Neural-network predictions (not simulated directly)

Crystal; Symmetry; Method; Formation energy from the elements [eV per atom]
SnGa2Bi3Lu6; #148; ML-r²SCAN+rVV10; -0.73
ordered Al2.5Ga0.5Fe2; #123; ML-DFT-r2SCAN; -0.12
KNaMnCdBr6; Pm; ML-r²SCAN+U+rVV10; -1.42
C10H16O4S2; #2; ML-r²SCAN+rVV10; -0.30
Tb4Li9CO6; #13; ML-DFT-r2SCAN; -1.97
Hg8Ta7SbO24; #116; ML-DFT-r2SCAN; -2.10
Bi2ZnCoLa; #156; ML-DFT-HSE06; -0.36
Cu4ErBa2O8; #129; ML-DFT-r2SCAN; -1.88